# Surrogate-model predictions for possibly hypothetical materials (not calculations)

ML-r²SCAN gives Ir2 Nb5 Ni3 Pd1 Rh4 [P4/mmm] an electrical resistivity times electron mean free path (ρ·λ) for transport along the best axis of 12.0 ×10⁻¹⁶ Ω m².
ML-r²SCAN gives In2NiSn2Pd2 [C2/m] an electrical resistivity times electron mean free path (ρ·λ) for transport along the best axis of 10.3 ×10⁻¹⁶ Ω m².
ML-r²SCAN gives As2 Fe1 In1 W1 [I-4m2] an electrical resistivity times electron mean free path (ρ·λ) for transport along the best axis of 23.0 ×10⁻¹⁶ Ω m².
ML-r²SCAN gives Au2 Ni3 Pt2 [P-3m1] an electrical resistivity times electron mean free path (ρ·λ) for transport along the best axis of 6.9 ×10⁻¹⁶ Ω m².
ML-r²SCAN predicts that Fe2 P2 Ti1 [P-3m1] has an electrical resistivity times electron mean free path (ρ·λ) for transport along the best axis of 15.9 ×10⁻¹⁶ Ω m².
ML-r²SCAN predicts that MnPd12Cu3 [P4/mmm] has an electrical resistivity times electron mean free path (ρ·λ) for transport along the best axis of 8.2 ×10⁻¹⁶ Ω m².
ML-r²SCAN gives TaTi3B2Pt2C [P-3m1] an electrical resistivity times electron mean free path (ρ·λ) for transport along the best axis of 11.9 ×10⁻¹⁶ Ω m².
ML-r²SCAN gives Zr4TiZn7 [P-1] an electrical resistivity times electron mean free path (ρ·λ) for transport along the best axis of 24.2 ×10⁻¹⁶ Ω m².
ML-r²SCAN predicts that Al3 Ga1 Ir4 [Pmmm] has an electrical resistivity times electron mean free path (ρ·λ) for transport along the best axis of 18.0 ×10⁻¹⁶ Ω m².
ML-r²SCAN gives Y3Hf2Mg3NiRh2Au8 [P-62m] an electrical resistivity times electron mean free path (ρ·λ) for transport along the best axis of 13.5 ×10⁻¹⁶ Ω m².
ML-r²SCAN gives Sr2Mg7Zn3Au25 [P-1] an electrical resistivity times electron mean free path (ρ·λ) for transport along the best axis of 15.0 ×10⁻¹⁶ Ω m².
ML-r²SCAN gives Ga1 Mn5 Rh6 [Immm] an electrical resistivity times electron mean free path (ρ·λ) for transport along the best axis of 13.9 ×10⁻¹⁶ Ω m².
ML-r²SCAN+rVV10 predicts that Cr1 Na2 Se3 [Cmcm] has an electrical resistivity times electron mean free path (ρ·λ) for transport along the best axis of 35.6 ×10⁻¹⁶ Ω m².
ML-r²SCAN gives Cu6 Ir2 Y1 [P4/mmm] an electrical resistivity times electron mean free path (ρ·λ) for transport along the best axis of 12.3 ×10⁻¹⁶ Ω m².
ML-r²SCAN gives Ba1 Co2 Si2 [P21/m] an electrical resistivity times electron mean free path (ρ·λ) for transport along the best axis of 19.0 ×10⁻¹⁶ Ω m².
ML-r²SCAN predicts that Al5 Ca1 [Pmmn] has an electrical resistivity times electron mean free path (ρ·λ) for transport along the best axis of 10.5 ×10⁻¹⁶ Ω m².
ML-r²SCAN gives Mo1 Pd1 Pt1 [Pnma] an electrical resistivity times electron mean free path (ρ·λ) for transport along the best axis of 6.36 ×10⁻¹⁶ Ω m².
ML-r²SCAN gives As4 Co6 La1 [P-6m2] an electrical resistivity times electron mean free path (ρ·λ) for transport along the best axis of 24.9 ×10⁻¹⁶ Ω m².
ML-r²SCAN gives C1 Hf2 O1 [C2/c] an electrical resistivity times electron mean free path (ρ·λ) for transport along the best axis of 9.7 ×10⁻¹⁶ Ω m².
ML-r²SCAN gives Y2Cu4Pd3Rh6W [C2/m] an electrical resistivity times electron mean free path (ρ·λ) for transport along the best axis of 13.2 ×10⁻¹⁶ Ω m².
ML-r²SCAN gives Al4 Ga1 Ti5 [P4/mmm] an electrical resistivity times electron mean free path (ρ·λ) for transport along the best axis of 8.7 ×10⁻¹⁶ Ω m².
ML-r²SCAN predicts that Ca3 Mg2 Pt3 [P63/mcm] has an electrical resistivity times electron mean free path (ρ·λ) for transport along the best axis of 23.0 ×10⁻¹⁶ Ω m².
ML-r²SCAN+U+rVV10 gives RbTl2CuBr5 [I4cm] an electrical resistivity times electron mean free path (ρ·λ) for transport along the best axis of 57.2 ×10⁻¹⁶ Ω m².
ML-r²SCAN predicts that La1 Ni32 Rh1 Sc3 Sr3 [R3m] has an electrical resistivity times electron mean free path (ρ·λ) for transport along the best axis of 16.9 ×10⁻¹⁶ Ω m².